Estimated by a model fitted to DFT

Compound, Symmetry, System, Method, Result
HfO2, Pca21, H interstitial beside As replacing a Hf atom, ML-estimated HSE06, binding energy associated with As_Hf(+1) + H_i(+1) → As_Hf–H_i(+2) 0.31 eV
monoclinic ZrO2, -, "complex of an extra, interstitial N atom and interstitial O", surrogate HSE06, neutral binding energy 1.22 eV
wurtzite GaN, -, O on N's site next to interstitial Cu, surrogate HSE06, association energy for O_N(+1) + Cu_i(-1) → O_N–Cu_i(0) 1.09 eV
4H-SiC, -, B substituting for Si as a nearest neighbour of substitutional Bi on the C site, ML-predicted HSE06, equilibrium binding energy at the valence band's top 2.42 eV